Machine-learning estimates, not calculations

Calculations on diffusion of interstitial W in AlLaO$_{3}$ [R-3c] (rhombohedral, 4+ charge state) with estimated HSE06 yield a migration barrier of 2.55 eV. Calculations on vacancy-mediated Ca diffusion on the Al sublattice in AlAs [F-43m] (zinc-blende, 4- charge state) with ML-estimated r²SCAN yield a migration barrier of 2.11 eV. With ML-HSE06, we obtain for a defect pair of an interstitial Fe atom and an interstitial Mn atom (Fe$_{\mathrm{i}}$–Mn$_{\mathrm{i}}$) in diamond cubic Si an E$_{bind}$ (neutral defects, energy cost of separating the pair) of 0.57 eV. Calculations on N migration by the vacancy mechanism in CaF2 [Fm-3m] (fluorite-type, on F's site, paired with a vacancy of F, charge -1) with ML-predicted r²SCAN yield a migration barrier of 1.43 eV. Calculations on a defect pair of a substitutional N impurity at the O site and a vacant O site (N$_{\mathrm{O}}$–Va$_{\mathrm{O}}$) in monoclinic HfO$_{2}$ with ML-predicted HSE06 (remark: shallow levels aren't counted) yield a donor level (+1/0) above E$_{v}$ of 4.04 eV. Calculations on a defect pair of a substitutional O impurity at the N site and a substitutional Te impurity at the N site (O$_{\mathrm{N}}$–Te$_{\mathrm{N}}$) in beta-Si$_{3}$N$_{4}$ [P6$_{3}$/m] with ML-HSE06 yield an E$_{bind}$ (E$_{F}$ at the VBM, energy cost of separating the pair) of -0.53 eV. With estimated HSE06, we obtain for Ge on Zr's site next to interstitial Cr in monoclinic ZrO2 [P21/c] (remark: shallow levels aren't counted) a double donor level (+2/+1) above E$_{v}$ of 2.73 eV. Calculations on a defect pair of a substitutional P impurity at the N site and a substitutional W impurity at the Al site (P$_{\mathrm{N}}$–W$_{\mathrm{Al}}$) in wurtzite AlN with ML-predicted HSE06 yield an E$_{bind}$ (neutral defects, energy cost of separating the pair) of 0.83 eV. With ML-predicted HSE06, we obtain for a defect pair of a substitutional In impurity at the Ge site and a substitutional Li impurity at the Ge site (In$_{\mathrm{Ge}}$–Li$_{\mathrm{Ge}}$) in zinc-blende SiGe (chemically ordered alloy) (remark: shallow levels aren't counted) a triple acceptor level (-2/-3) above E$_{v}$ of 1 eV. Calculations on a defect pair of an interstitial Cl atom and an interstitial Cl atom (Cl$_{\mathrm{i}}$–Cl$_{\mathrm{i}}$) in wurtzite BeO with ML-predicted HSE06 yield an E$_{bind}$ (neutral defects, energy cost of separating the pair) of 1.81 eV. With ML-HSE06, we obtain for P on Ga's site next to Se on N's site in wurtzite GaN [P63mc] an E$_{bind}$ ((P$_{\mathrm{Ga}}$–Se$_{\mathrm{N}}$) (q = +3) from P$_{\mathrm{Ga}}$ (q = +2) + Se$_{\mathrm{N}}$ (q = +1), energy cost of separating the pair) of -1.15 eV. With ML-HSE06, we obtain for a defect pair of a substitutional Ca impurity at the C site and a substitutional N impurity at the Si site (Ca$_{\mathrm{C}}$–N$_{\mathrm{Si}}$) in 4H-SiC an E$_{bind}$ ((Ca$_{\mathrm{C}}$–N$_{\mathrm{Si}}$) (q = +1) from Ca$_{\mathrm{C}}$ (q = 0) + N$_{\mathrm{Si}}$ (q = +1), energy cost of separating the pair) of 2.95 eV. Calculations on a defect pair of a substitutional Sc impurity at the Si site and a substitutional Sr impurity at the Si site (Sc$_{\mathrm{Si}}$–Sr$_{\mathrm{Si}}$) in α-quartz SiO$_{2}$ [P3$_{2}$21] with ML-estimated HSE06 yield an E$_{bind}$ ((Sc$_{\mathrm{Si}}$–Sr$_{\mathrm{Si}}$) (q = 0) from Sc$_{\mathrm{Si}}$ (q = 0) + Sr$_{\mathrm{Si}}$ (q = 0), energy cost of separating the pair) of 2.09 eV. Calculations on a defect pair of a Mo-on-S antisite defect and an interstitial Co atom (Mo$_{\mathrm{S}}$–Co$_{\mathrm{i}}$) in molybdenite (MoS$_{2}$) [P6$_{3}$/mmc] with ML-predicted HSE06 yield an E$_{bind}$ ((Mo$_{\mathrm{S}}$–Co$_{\mathrm{i}}$) (q = +2) from Mo$_{\mathrm{S}}$ (q = +1) + Co$_{\mathrm{i}}$ (q = +1), energy cost of separating the pair) of -0.19 eV. With ML-estimated HSE06, we obtain for a defect pair of a vacant W site and an interstitial vanadium atom in 2H-WS$_{2}$ (remark: shallow levels aren't counted) a double acceptor level (-1/-2) above E$_{v}$ of 1.38 eV. Calculations on diffusion of interstitial Zr in Sc$_{2}$O$_{3}$ [Ia-3] (bixbyite, 2+ charge state) with estimated r²SCAN yield a migration barrier of 2.24 eV. Calculations on a defect pair of a substitutional Ca impurity at the La site and a substitutional Ga impurity at the La site (Ca$_{\mathrm{La}}$–Ga$_{\mathrm{La}}$) in A-type La$_{2}$O$_{3}$ with surrogate HSE06 yield an E$_{bind}$ (neutral defects, energy cost of separating the pair) of 0.34 eV. Calculations on a defect pair of a vacant Ga site and an interstitial Co atom (Va$_{\mathrm{Ga}}$–Co$_{\mathrm{i}}$) in β-Ga$_{2}$O$_{3}$ [C2/m] with surrogate HSE06 (remark: shallow levels aren't counted) yield a double donor level (+2/+1) above E$_{v}$ of 0.99 eV. Calculations on a defect pair of a F substitutional and an interstitial F atom (F$_{\mathrm{Ge}}$–F$_{\mathrm{i}}$) in diamond-cubic Ge with ML-predicted HSE06 yield an E$_{bind}$ (neutral defects, energy cost of separating the pair) of 2.32 eV. With ML-estimated HSE06, we obtain for a defect pair of a substitutional C impurity at the S site and a substitutional Na impurity at the Zn site (C$_{\mathrm{S}}$–Na$_{\mathrm{Zn}}$) in zinc-blende ZnS [F-43m] an E$_{bind}$ ((C$_{\mathrm{S}}$–Na$_{\mathrm{Zn}}$) (q = +2) from C$_{\mathrm{S}}$ (q = +2) + Na$_{\mathrm{Zn}}$ (q = -1) + h⁺, energy cost of separating the pair) of 1.74 eV. Calculations on a defect pair of an interstitial C atom and an O self-interstitial (C$_{\mathrm{i}}$–O$_{\mathrm{i}}$) in α-Al$_{2}$O$_{3}$ with ML-HSE06 (remark: shallow levels aren't counted) yield an acceptor level (0/-1) below E$_{c}$ of 3.55 eV. With ML-HSE06, we obtain for Mo on B's site next to Se on N's site in h-BN [P63/mmc] an E$_{bind}$ (E$_{F}$ at midgap, energy cost of separating the pair) of 0.54 eV. Calculations on F on O's site next to N on O's site in wurtzite ZnO [P63mc] with surrogate HSE06 (remark: shallow levels aren't counted) yield a transition level (+4/+1) above E$_{v}$ of 0.04 eV. With ML-predicted HSE06, we obtain for a defect pair of a substitutional Be impurity at the Ga site and a substitutional Nb impurity at the In site (Be$_{\mathrm{Ga}}$–Nb$_{\mathrm{In}}$) in ZnGaInO$_{4}$ [P2/m] (chemically ordered alloy) an E$_{bind}$ (E$_{F}$ at the VBM, energy cost of separating the pair) of -0.12 eV. With ML-HSE06, we obtain for a defect pair of a substitutional Be impurity at the In site and an interstitial vanadium atom in bixbyite In$_{2}$O$_{3}$ an E$_{bind}$ (Fermi level at the host's own trapped hole's level, energy cost of separating the pair) of 0.76 eV. Calculations on a defect pair of a vacancy and an interstitial F atom (Va$_{\mathrm{C}}$–F$_{\mathrm{i}}$) in diamond (C) with ML-HSE06 yield an E$_{bind}$ (E$_{F}$ at the CBM, energy cost of separating the pair) of 2.73 eV. Calculations on interstitial Co next to interstitial H in HfSiO4 [I41/amd] with surrogate HSE06 yield an E$_{bind}$ ((Co$_{\mathrm{i}}$–H$_{\mathrm{i}}$) (q = +2) from Co$_{\mathrm{i}}$ (q = +1) + H$_{\mathrm{i}}$ (q = +1), energy cost of separating the pair) of -0.13 eV. With surrogate r²SCAN, we obtain for diffusion of interstitial Ta in GaAs [F-43m] (zinc-blende, 4+ charge state) a migration barrier of 2.04 eV. With surrogate HSE06, we obtain for B on Mg's site next to Cu on Mg's site in MgO [Fm-3m] an E$_{bind}$ (E$_{F}$ at the CBM, energy cost of separating the pair) of 0.72 eV. With estimated HSE06, we obtain for a defect pair of a substitutional Cl impurity at the O site and a substitutional Ga impurity at the Ti site (Cl$_{\mathrm{O}}$–Ga$_{\mathrm{Ti}}$) in anatase (TiO$_{2}$) an E$_{bind}$ ((Cl$_{\mathrm{O}}$–Ga$_{\mathrm{Ti}}$) (q = +6) from Cl$_{\mathrm{O}}$ (q = +7) + Ga$_{\mathrm{Ti}}$ (q = -1), energy cost of separating the pair) of 1.36 eV. Calculations on a defect pair of a substitutional La impurity at the In site and a vacant As site (La$_{\mathrm{In}}$–Va$_{\mathrm{As}}$) in CuAu-I ordered GaInAs$_{2}$ (chemically ordered alloy) with surrogate HSE06 yield an E$_{bind}$ ((La$_{\mathrm{In}}$–Va$_{\mathrm{As}}$) (q = +1) from La$_{\mathrm{In}}$ (q = 0) + Va$_{\mathrm{As}}$ (q = +1), energy cost of separating the pair) of 0.38 eV. Calculations on a defect pair of a substitutional Cl impurity at the O site and a substitutional Zr impurity at the Ge site (Cl$_{\mathrm{O}}$–Zr$_{\mathrm{Ge}}$) in hexagonal GeO$_{2}$ with surrogate HSE06 (remark: shallow levels aren't counted) yield a double donor level (+2/+1) above E$_{v}$ of 0.07 eV.